A fitted model's guesses for known or invented materials (not first-principles results)

[ML-DFT-r2SCAN] MoSb2Se (P21/m): elastic constant (C11) = 98 GPa
[ML-DFT-r2SCAN] Ga3Ni5Ba (P-6): elastic constant (C11) = 151 GPa
[ML-DFT-r2SCAN] FeW4P (Cc): elastic constant (C11) = 468 GPa
[ML-DFT-r2SCAN] CuPt3Ca3As4 (Pmmm): elastic constant (C11) = 142 GPa
[ML-DFT-r2SCAN] ZrHf3O (Pm-3m): elastic constant (C11) = 227 GPa
[ML-r2SCAN+rVV10 and r2SCAN] C24H20BeTl (I-42m): elastic constant (C11) = 20 GPa
[ML-DFT-r2SCAN] CoTa3B3 (P1): elastic constant (C11) = 535 GPa
[ML-DFT-r2SCAN] Ca4RaBaC4Cl4O12 (Cmcm): elastic constant (C11) = 96 GPa
[ML-DFT-r2SCAN] Pt4HfSr (P6/mmm): elastic constant (C11) = 254 GPa
[ML-DFT-r2SCAN] Y3CuO6 (Cmmm): elastic constant (C11) = 281 GPa
[ML-r2SCAN+rVV10] SnSb6O10 (R-3m): elastic constant (C11) = 75 GPa
[ML-DFT-r2SCAN] Ca2Ga5Cu3Ge5Ru7 (P-4m2): elastic constant (C11) = 255 GPa